Machine-learning estimates, not calculations

With estimated r2SCAN+rVV10, we obtain for Fm-3m Rb2Te(111) on 4H SiC(0001)A a work of separation of 1.19 J/m².

With estimated r2SCAN+rVV10, we obtain for ScGe2(021) grown on MgGeO3(110) (remark: this method failed a lab check: work of separation) a work of separation of 0.97 J/m².

Calculations on ScSe(100) grown on La4Ti3O12(10-14) with estimated r2SCAN+rVV10 (remark: this method failed a lab check: work of separation) yield a work of separation of 1.21 J/m².

With estimated r2SCAN+rVV10, we obtain for Cmcm TaB(111) on Fm-3m Cu(111) a work of separation of 3.72 J/m².

Calculations on Gd2BiO2(101) grown on TiSe(10-10) with estimated r2SCAN+rVV10 yield a work of separation of 1.02 J/m².

Calculations on Na(110) grown on Na3AgO2(110) with estimated r2SCAN+rVV10 (remark: this method failed a lab check: work of separation) yield a work of separation of 0.77 J/m².

Calculations on P63/mmc BN(0001) on R-3m KHoS2(0001) with estimated r2SCAN+rVV10 yield a work of separation of 0.2 J/m².

With estimated r2SCAN+rVV10, we obtain for YSi(001) grown on CaTiO3(010) (remark: this method failed a lab check: work of separation) a work of separation of 1.85 J/m².

Calculations on NbSb2(20-1) grown on ZrSi2(010) with estimated r2SCAN+rVV10 yield a work of separation of 2.49 J/m².

Calculations on TaN(10-11) [P-6m2] grown on Na(100) with estimated r2SCAN+rVV10 yield a work of separation of 1.22 J/m².

With estimated r2SCAN+rVV10, we obtain for MoO3(100) grown on CuInSe2(101) a work of separation of 0.27 J/m².

Calculations on CuTe(001) grown on K2Se(111) with estimated r2SCAN+rVV10 (remark: this method failed a lab check: work of separation) yield a work of separation of 0.22 J/m².

With estimated r2SCAN+rVV10, we obtain for Sr(111) on V-terminated V3Si(001) (remark: this method has passed no lab check, and failed one on pairs that react) a work of separation of 1.62 J/m².

Calculations on LuN(100) grown on CaTiO3(010) with estimated r2SCAN+rVV10 yield a work of separation of 1.46 J/m².

With estimated r2SCAN+rVV10, we obtain for Ba(110) on SrF2(110) (fluorite structure) (remark: this method failed a lab check: a work of adhesion's change between two substrates) a work of separation of 0.46 J/m².

With estimated r2SCAN+rVV10, we obtain for Pnnm OsP2(101) on P4mm BaTiO3(100) a work of separation of 1.66 J/m².

Calculations on BaZnOS(110) grown on AgGaTe2(101) with estimated r2SCAN+rVV10 yield a work of separation of 1.1 J/m².

Calculations on HoS(100) grown on PbS(110) with estimated r2SCAN+rVV10 (remark: this method failed a lab check: work of separation) yield a work of separation of 0.9 J/m².

Calculations on P-6m2 MoC(10-11) on F-43m BeS(110) with estimated r2SCAN+rVV10 (remark: this method failed a lab check: work of separation) yield a work of separation of 1.31 J/m².

Calculations on P63/mmc Co(10-10) on Fm-3m Ni(100) with estimated r2SCAN+rVV10 yield a work of separation of 4.45 J/m².

Calculations on Li3TaO4(001) grown on K2HgO2(001) with estimated r2SCAN+rVV10 yield a work of separation of 0.41 J/m².

With estimated r2SCAN+rVV10, we obtain for cubic La(100) grown on Ir(111) a work of separation of 4.32 J/m².

With estimated r2SCAN+rVV10, we obtain for P-31c Ti6O(0001) on P-4m2 CdZnTe2(100) [zincblende (110)] (remark: this method failed a lab check: work of separation) a work of separation of 2.11 J/m².

Calculations on Lu(10-11) grown on body-centered cubic W(110) with estimated r2SCAN+rVV10 yield a work of separation of 4.02 J/m².

Calculations on La(111) on Ni2Si(210) (Co2Si structure) with estimated r2SCAN+rVV10 (remark: this method has passed no lab check, and failed one on pairs that react) yield a work of separation of 3 J/m².

With estimated r2SCAN+rVV10, we obtain for Ta2N(11-2-1) grown on Na(110) a work of separation of 1.24 J/m².

With estimated r2SCAN+rVV10, we obtain for HoHg(100) grown on Lu2O3(100) (remark: this method failed a lab check: work of separation) a work of separation of 1.98 J/m².

Calculations on NbC(100) grown on triclinic HfZrO4(110) [baddeleyite (110)] with estimated r2SCAN+rVV10 (remark: this method failed a lab check: work of separation) yield a work of separation of 1.21 J/m².

Calculations on Mg(0001) grown on SrMg(110) with estimated r2SCAN+rVV10 yield a work of separation of 1.16 J/m².

With estimated r2SCAN+rVV10, we obtain for P21/c Ca3WO6(001) on I4/mcm AgAuF4(100) a work of separation of 1.72 J/m².

With estimated r2SCAN+rVV10, we obtain for β-Co(100) grown on SnSb2Te4(0001) (remark: this method failed a lab check: work of separation) a work of separation of 1.91 J/m².

Calculations on Ge(111) grown on Al2TiO5(010) with estimated r2SCAN+rVV10 yield a work of separation of 1.16 J/m².